Neither calculated nor measured, every value below is a machine-learned model's estimate of what the named method would find. Some random noise has been added.

Estimated separation energy per unit area (after relaxation, impurity kept on the side that minimizes the energy) for the V(110)/bixbyite-type Y2O3(110) boundary decorated with 0.17 ML of Zr (remark: this method failed a lab check: a work of adhesion's change between two substrates) (surrogate r2SCAN+rVV10): about 2.0 J/m2.
The surrogate r2SCAN result for the relaxed work of separation (impurity left on the energetically preferred surface) of Bi(0001) in contact with ruthenium diboride-type RuB2(110) across an interface containing Si at 3.8 atoms per nm² (remark: not checked against measurements) is 0.54 J/m2.
Based on surrogate r2SCAN+rVV10, the relaxed work of separation (impurity left on the energetically preferred surface) for the CuAu(101)/cuprite-type Cu2O(111) junction incorporating H at 0.44 monolayer coverage (remark: this method failed a lab check: a work of adhesion's change between two substrates) is estimated at 1.2 J/m².
For the relaxed film-substrate work of separation of CuAu(101)/C49-type TiSi2(010) with a sheet density of 2.4e14 H atoms per cm² between film and substrate (remark: not checked against measurements), surrogate r2SCAN yields 2.1 J/m2.
